Rough figures, taken from calculations and perturbed at random

α-quartz silica, nearest-neighbor N(O)–Mg(Si) pair
functional: approximate HSE06
remark: Mg_Si–N_O can rearrange into a lower defect
pair binding energy for Mg(Si) (q = -2) + N(O) (q = 0) ⇌ (Mg(Si)–N(O)) (q = -2) (positive if bound): -0.03 eV